# Machine-learning estimates for known or invented materials

Within ML-r2SCAN with spin–orbit coupling, Rb5CsH6 in C2/m is found to have a spin-splitting coefficient α for conduction electrons of 0.000 eV Å.
Within ML-r2SCAN with spin–orbit coupling, La4TiO4Se4 in C2/m is found to have a spin-splitting coefficient α for conduction electrons of 0.000 eV Å.
Within ML-r2SCAN with spin–orbit coupling, Ra2Zn(BO3)2 in C2/c is found to have a spin-splitting coefficient α for conduction electrons of 0.000 eV Å.
Within ML-r2SCAN with spin–orbit coupling, GeSb2Se4 in R-3m is found to have a spin-splitting coefficient α for conduction electrons of 0.000 eV Å.
Within ML-r2SCAN with spin–orbit coupling, C13H14BBrPt4O4 in P-1 is found to have a spin-splitting coefficient α for conduction electrons of 0.000 eV Å.
Within ML-r2SCAN with spin–orbit coupling, NaMg2In4GeCl13 in Cm is found to have a spin-splitting coefficient α for conduction electrons of 0.166 eV Å.
CaZnS2 in Pna21 was studied in ML-r2SCAN with spin–orbit coupling, where its spin-splitting coefficient α for conduction electrons equals 0.060 eV Å.
Ge7H5NO5Sr in P-1 was studied in ML-r2SCAN with spin–orbit coupling, where its spin-splitting coefficient α for conduction electrons equals 0.000 eV Å.
Within ML-r2SCAN with spin–orbit coupling, C8Li11N5 in P-1 is found to have a spin-splitting coefficient α for conduction electrons of 0.000 eV Å.
BiBeO3 in R3 was studied in ML-r2SCAN with spin–orbit coupling, where its spin-splitting coefficient α for conduction electrons equals 0.071 eV Å.
CsCaHgSb in F-43m was studied in ML-r2SCAN with spin–orbit coupling, where its spin-splitting coefficient α for conduction electrons equals 0.287 eV Å.
Within ML-r2SCAN with spin–orbit coupling, Ag2TaO2(PO4) in C2/m is found to have a spin-splitting coefficient α for conduction electrons of 0.000 eV Å.
Within ML-r2SCAN with spin–orbit coupling, Na2LiAlP2 in Cmce is found to have a spin-splitting coefficient α for conduction electrons of 0.000 eV Å.
In2RuMoSe6 in P21/c was studied in ML-r2SCAN with spin–orbit coupling, where its spin-splitting coefficient α for conduction electrons equals 0.000 eV Å.
Within ML-r2SCAN with spin–orbit coupling, Rb3Zn4InF12 in Im-3m is found to have a spin-splitting coefficient α for conduction electrons of 0.000 eV Å.
KRbSiTeSeS in C2/m was studied in ML-r2SCAN with spin–orbit coupling, where its spin-splitting coefficient α for conduction electrons equals 0.000 eV Å.